Approximate values from a learned model for known or invented materials.

monoclinic Cs2KInF6 (No. 14) by ML-r²SCAN -> effective hole mass 19 m0
Zn0.0625Mg0.9375S0.4375Se0.5625/InAlSb (6.25% In), coherently strained to (001)-oriented AlSb by ML-HSE06 with spin–orbit coupling (remark: this method failed a lab check) -> conduction band offset (In0.0625Al0.9375Sb relative to Zn0.0625Mg0.9375S0.4375Se0.5625) 0.4 eV
K2ReF6 (P-3m1) by ML-r2SCAN and HSE06 -> total (electronic + ionic) dielectric constant 6.5
orthorhombic Th2SbAsRh4 (No. 63) by ML-r2SCAN+rVV10 -> B0 160 GPa